Approximate values: calculated results with some random noise added.

Density functional theory with approximate DFT-HSE06 puts the segregation energy from bulk Ge for C in place of Ge or Si at the interface of Ge on Si(001) (1.69×10¹⁴ per cm²) at about -0.4 eV.
Approximate DFT-HSE06 | a Cl–P defect pair (ClC–PC) in 4H-SiC (P63mc) | association energy for Cl_C (q = -1) + P_C (q = +1) -> (Cl_C–P_C) (q = 0) (positive = bound) | 0.14 eV
We report the approximate r2SCAN with HSE06 band edges p-type Schottky barrier for a Cd3Rh/amorphous HfO2 stack (remark: a learned potential made the glass; doubtful) as about 3.66 eV.
For Mo3Al on amorphous Al2O3 (remark: a learned potential made the glass; doubtful), approximate r2SCAN with HSE06 band edges gives the p-type Schottky barrier as about 4.32 eV.
For reference, the approximate DFT-HSE06 association energy for neutral pair from neutral constituents (positive = bound) for a Be–Mg defect pair (BeGa–MgGa) in beta-Ga2O3 is about 1.11 eV.
